{"formula": "Sr2NCl", "sg": "R-3m, No. 166", "xc": "ML-r²SCAN+rVV10 shifted to the HSE06 gap", "direct optical absorption onset E_onset at 10 μm⁻¹ [eV]": 3.49}
{"formula": "AgNiYP2", "sg": "P4/nmm, No. 129", "xc": "ML-DFT (r2SCAN)", "ε_2 at 5 eV excluding the intraband (Drude) term": 8.7}
{"formula": "Cd2Si(Nb2O7)2", "sg": "C2/c", "xc": "ML-hybrid DFT (HSE06)", "estimated minimum vertical gap between the valence and conduction bands [eV]": 4.30}
{"formula": "YScGa2Te6", "sg": "P-1", "xc": "ML-r²SCAN + SOC", "linear spin-splitting coefficient for holes [eV Å]": 0.0000}